Estimates, from a fitted model

# ML-estimated volume per atom [Å³]; ML-estimated Young modulus [GPa]; ML-estimated thermal conductivity [W/(m K)]; ML-estimated bulk modulus K [GPa]
Re₄Ta₅: 16.27, 351, 56, 273
HoNaH₂S₂O₉: 11.77, 59, 1.43, 49.0
Ag₉Fe₉S₁₆ (P4̄2m, tetragonal): 20.5, 42.7, 4.32, 57
RbSi₃: 25.9, 48.2, 3.90, 32.2
MgBaO₂ (Pnma, orthorhombic): 16.02, 117, 2.65, 90
BiRbC₄Se₄N₄: 22.6, 18.7, 1.29, 13.4
NbK₆P₃O: 28.5, 26.8, 0.99, 22.5
Cd₀.₉₉₄La₀.₀₀₆O: 13.03, 127, 7.1, 147
SrCu₂As₁.₄₂N₀.₅₈: 17.21, 93, 11.3, 75
MoPd₄: 14.62, 217, 23.5, 210
Sn₃YSr: 29.0, 58, 13.0, 47.5
V8H4CrO4: 8.99, 244, 11.6, 190
FeH₈C₄N₂O₄: 9.86, 27.1, 2.08, 20.2
K2BaV2ZnO8: 15.30, 71, 1.61, 55
EuGeF₇: 13.75, 62, 2.43, 43.2
Mn₅Te₃.₇₄Sb₀.₂₆Cl₂O₁₂: 15.94, 60, 1.48, 53
SrS2Te2O11 (P-1): 14.05, 56, 1.42, 40.7
K2.76Rb0.24VMo3H4O15: 14.14, 37.2, 1.27, 29.2
Ga₂ZnTeS₃: 23.2, 70, 2.91, 49.0
Ta₂HfO₇: 11.99, 241, 3.24, 174
SrVHO4: 12.85, 76, 2.41, 59
Eu₄Si₃O₉F₆: 12.61, 142, 4.48, 115
TiSb2O7: 11.96, 226, 6.2, 141
ZnV₃O: 12.12, 214, 9.1, 184
Rb₂TlH₆Bi (Fm3̄m, cubic): 20.4, 22.2, 1.14, 15.9
SmPbI₄: 41.4, 20.3, 0.444, 16.9
Ta3AgRuO2: 13.84, 237, 5.3, 230
Cr7Mn12Ag2As2: 13.83, 156, 5.9, 110
TiYNaS₄: 22.2, 54, 1.28, 45.1
La₃NaTeO₈: 14.16, 143, 1.52, 117
ScBaCsTe₃: 38.8, 33.5, 0.77, 21.9
In₈SbAuBr₉ (P2₁/c, monoclinic): 31.9, 23.1, 0.412, 21.0